A substitutional F impurity at the Se site in tetragonal Cu2ZnGeSe4 in I-42m, #121 (in the growth regime where the defect forms most readily) was studied in ML-r2SCAN with HSE06 band edges (remark: further charges may be stable), where its energy of defect formation with the Fermi level at the gap centre equals 1.5 eV. Within ML-r2SCAN with HSE06 band edges, a Ca antisite on the Ga site in tetragonal Ca9Ga2PBr3N6 in I4/mmm, #139 (in the growth regime where the defect forms most readily) (remark: further charges may be stable) is found to have an energy of defect formation with the Fermi level at the gap centre of 2.6 eV. The H interstitial in triclinic ReTe2 (rhenium telluride) in P-1, #2 was studied in an ML model of the study of a defect (r2SCAN+rVV10, against HSE06's band edges) (remark: further charges may be stable), where its defect formation energy at mid-gap under the most favorable growth conditions equals 1.5 eV. A substitutional N impurity at the O site in orthorhombic Y2W3O12 (yttrium tungsten oxide) in Pbcn, #60 (in the growth regime where the defect forms most readily) was studied in ML-r2SCAN with HSE06 band edges (remark: further charges may be stable), where its energy of defect formation with the Fermi level at the gap centre equals 3.1 eV. Within an ML model of the study of a defect (r2SCAN+rVV10, against HSE06's band edges), the Cu interstitial in monoclinic Ag3SbSe2S2 in C2, #5 (remark: further charges may be stable) is found to have a defect formation energy at mid-gap under the most favorable growth conditions of 0.7 eV. Within ML-r2SCAN with HSE06 band edges, As vacancy in CuAs2 in P21/c (in the growth that favours it most) (remark: further charges may be stable) is found to have an energy of defect formation with the Fermi level at the gap centre of 1.7 eV. A substitutional Si impurity at the P site in orthorhombic NaP (sodium phosphide) in P2_12_12_1, #19 (in the growth regime where the defect forms most readily) was studied in ML-r2SCAN with HSE06 band edges (remark: further charges may be stable), where its energy of defect formation with the Fermi level at the gap centre equals 1.4 eV. A Cu vacancy in monoclinic Y2AgCuO4 (yttrium silver copper oxide) in P2/c, #13 (in the growth regime where the defect forms most readily) was studied in ML-r2SCAN with HSE06 band edges (remark: further charges may be stable), where its energy of defect formation with the Fermi level at the gap centre equals 0.7 eV. Within ML-r2SCAN+rVV10 with HSE06 band edges, a substitutional vanadium impurity at the Al site in tetragonal AgCd2AlTe4 (silver cadmium aluminum telluride) in I-42m, #121 (in the growth regime where the defect forms most readily) (remark: further charges may be stable) is found to have an energy of defect formation with the Fermi level at the gap centre of 0.8 eV. Within ML-r2SCAN with HSE06 band edges, a Hf antisite on the Zn site in monoclinic Zn2HfO4 (zinc hafnium oxide) in C2/m, #12 (in the growth regime where the defect forms most readily) (remark: further charges may be stable) is found to have an energy of defect formation with the Fermi level at the gap centre of -0.6 eV. A substitutional Cr impurity at the Hf site in trigonal Hf2N2S in P-3m1, #164 (in the growth regime where the defect forms most readily) was studied in ML-r2SCAN with HSE06 band edges (remark: further charges may be stable), where its energy of defect formation with the Fermi level at the gap centre equals 1.9 eV. The Ta interstitial in monoclinic MgV2O6 (magnesium vanadium oxide) in C2/m, #12 (in the growth regime where the defect forms most readily) was studied in ML-r2SCAN with HSE06 band edges (remark: further charges may be stable), where its energy of defect formation with the Fermi level at the gap centre equals 1.7 eV.